Predictions of a model fitted to DFT for materials that may not exist (not calculations).

formula; space group; case; theory; remark; result
HgAg2S2; C2/m, No. 12; -; ML-r2SCAN+rVV10 and HSE06; -; static permittivity 10.1
AlGaCu2Se4(102) slab; I-42m, No. 121; from the bulk band edges; ML-r²SCAN; -; ionization energy 5.09 eV
a-ZrO2–crystalline Pt3Cr interface, interfacial oxygen 4.5 nm⁻²; -; -; ML-r²SCAN; "a learned potential made the glass; this method failed a lab check"; effective work function 5.46 eV
AlV4C3(0001) slab; P6_3/mmc, No. 194; -; an ML model of the study of adsorption in HSE06+D4 (starting from r2SCAN's structures); -; adsorption energy of CO by HSE06+D4 -2.79 eV